# Values estimated by a neural network for materials that may not exist

Calculations on LuSn on top of amorphous SiO2 with ML-r²SCAN (remark: a learned potential made the glass; this method failed a lab check) yield an effective work function of 3.66 eV.
With ML-HSE, we obtain for Li3CoFe2O6 (C2/m, #12) an electronic part of the relative permittivity (εel) of 4.65.
Calculations on Ca2NiH4 (C2/c) with ML-r²SCAN yield an estimated energy gap of 1.54 eV.
Calculations on LaSH (R3m) with ML-r2SCAN and r2SCAN+rVV10 yield a total (electronic + ionic) dielectric constant of 14.8.
With ML-r2SCAN+U, we obtain for In3(PO4)4 (P21/c) a conduction-band effective mass of 13.5 m_e.
With ML-r2SCAN on a learned potential's paths, we obtain for O diffusion via vacancies in Cd5OS4 (P2_1, #4) (ion charge: -2, path: the easiest) a migration energy ΔEm of 1.51 eV.
Calculations on AgZn2GaTe4 (I-42m, #121) with ML-HSE06 with spin-orbit coupling yield an estimated energy gap of 1.49 eV.
Calculations on Li2CuAu2 (R-3m) with ML-r²SCAN yield a rigidity modulus of 26.7 GPa.
Calculations on the In0.5Ga0.5As0.5625P0.4375–GaP0.125As0.875 heterointerface, pseudomorphic on GaAs(001) with ML-HSE06 with spin–orbit coupling (remark: this method failed a lab check) yield a conduction band offset (GaAs0.875P0.125 relative to In0.5Ga0.5As0.5625P0.4375) of 0.19 eV.
Calculations on non-crystalline Al2O3-In2O3-ZnO-Ga2O3 (30.5 mol% ZnO, 21.2 mol% In2O3 and 9.3 mol% Ga2O3, balance Al2O3) with ML-r2SCAN+rVV10 (remark: a learned potential made the glass) yield a ρ of 4.78 g/cm³.
With ML-r²SCAN, we obtain for BaFeIn4 (Pmma, #51) a ΔHf of -0.22 eV/atom.
With ML-r²SCAN, we obtain for amorphous Fe48Ni40Ta12 (remark: a learned potential made the glass; the modulus is about 15% above a fully relaxed glass's) a Young's modulus of 144 GPa.
Calculations on a (0001)-oriented CsNdSe2 surface (P6_3/mmc, #194) with ML-r2SCAN+rVV10 (remark: 4f levels left out) yield a valence band maximum below the vacuum level of 1.96 eV.
With ML-r²SCAN, we obtain for a WRh3 contact on GaN(10-10) an interface energy E_int of 2.11 J m⁻².
With ML-r2SCAN with HSE06 band edges, we obtain for Co at the Ga position in NiGa2Ge2O8 (P2_1/c, #14) (remark: further charges may be stable) a transition level ε(−/0) measured from the VBM of 2.84 eV.
Calculations on a Nb3In contact on β-Ga2O3(001) with ML-r2SCAN with HSE06 band edges (remark: this method failed a lab check) yield an n-type Schottky barrier height of 0.23 eV.
Calculations on Sr4BiAsI2 (P2/m, #10) with ML-r2SCAN+rVV10 yield an estimated energy gap of 1.22 eV.
Calculations on Ga and Sn on each other's sites in ZnGaSnAs3 (P21) (charge: 0) with ML-r²SCAN yield an energy cost of swapping two nearby atoms of 0.12 eV.
With ML-HSE, we obtain for C11H16F2N2O2Ni (P-1, #2) an estimated energy gap of 4.32 eV.
With ML-r²SCAN, we obtain for Mg14Zn4Ga3Cu (P4/mmm, #123) a Drude plasma energy ħΩ_p of 5.46 eV.
Calculations on a (100)-oriented CsLiSiS3 surface (P2_1/m, #11) with ML-r²SCAN yield a surface formation energy of 0.18 J m⁻².
With ML-r2SCAN+rVV10, we obtain for WSSe monolayer (S side down) in contact with Ta(111) an ideal work of separation (unrelaxed) of 2.24 J m⁻².
Calculations on Fm-3m Cu(100) on Pm-3m ScPt3(100) with ML-r2SCAN+rVV10 (remark: this method failed a lab check) yield a W_sep of 3.80 J m⁻².
Calculations on TaS2(0001)/YInO3(10-10) with ML-r2SCAN+rVV10 with HSE06 band edges (remark: this method failed a lab check) yield an n-type Schottky barrier height of 2.52 eV.